Estimates for ideal, clean interfaces

We ran estimated r2SCAN+rVV10 on the hexagonal Sr (10-11)/monoclinic TiS3 (001) interface (remark: this method failed a lab check: work of separation) and found that its W_sep is 2.12 J/m2.
When the pyrite-type CuS2 (100)/hexagonal MoN (10-10) interface is calculated with estimated r2SCAN+rVV10, the W_sep is 1.37 J/m2.
When the hexagonal Sm (0001)/tetragonal CoSn2 (100) interface is calculated with estimated r2SCAN+rVV10, the W_sep is 2.47 J/m2.
We ran estimated r2SCAN+rVV10 on the stannite Cu2CdSnTe4 (001)/cubic BaO (100) interface and found that its W_sep is 0.4 J/m2.
When Pnnm InS(101) on I-42d AgAlSe2(103) is calculated with estimated r2SCAN+rVV10, the W_sep is 0.43 J/m2.
When the D03 Fe3Al (110)/orthorhombic LaScO3 (001) interface is calculated with estimated r2SCAN+rVV10 (remark: this method failed a lab check: work of separation), the W_sep is 1.81 J/m2.
We ran estimated r2SCAN+rVV10 on Cmcm YGe3(010) on Pnma PtGe(001) and found that its W_sep is 2.43 J/m2.
We ran estimated r2SCAN+rVV10 on the orthorhombic GeSe (001)/orthorhombic YF3 (010) interface and found that its W_sep is 0.23 J/m2.
We ran estimated r2SCAN+rVV10 on Fm-3m HoAs(100) on Fm-3m LaH2(111) and found that its W_sep is 1.16 J/m2.
When the orthorhombic SrSn (010)/hexagonal BaAgP (0001) interface is calculated with estimated r2SCAN+rVV10 (remark: this method failed a lab check: work of separation), the W_sep is 0.46 J/m2.
We ran estimated r2SCAN+rVV10 on Zn (0001) on top of anti-rutile-type Ti2N (111) (remark: this method has passed no lab check, and failed one on pairs that react) and found that its W_sep is 2.02 J/m2.
We ran estimated r2SCAN+rVV10 on the hexagonal Hf2S (10-12)/TaN (10-10) (P-6m2) interface and found that its W_sep is 3.29 J/m2.
When Ba (110) on top of rock salt-type KBr (001) is calculated with estimated r2SCAN+rVV10 (remark: this method failed a lab check: a work of adhesion's change between two substrates), the W_sep is 0.24 J/m2.
We ran estimated r2SCAN+rVV10 on Pb (001) on top of Mo-terminated rhombohedral MoB2-type MoB2 (0001) (remark: this method has passed no lab check, and failed one on pairs that react) and found that its W_sep is 2.36 J/m2.
We ran estimated r2SCAN+rVV10 on the orthorhombic SrCO3 (101)/tetragonal LiOH (001) interface and found that its W_sep is 0.44 J/m2.
We ran estimated r2SCAN+rVV10 on R-3m PdCoO2(0001) on P63/mmc AlTi4N3(0001) and found that its W_sep is 6.43 J/m2.